Learned estimates of DFT results

At the ML-hybrid DFT (HSE06) level, the (100) surface of Mg4BeSe5 (I-4) (from the bulk band edges) shows an E<sub>vac</sub> − E<sub>VBM</sub> of 6.84 eV.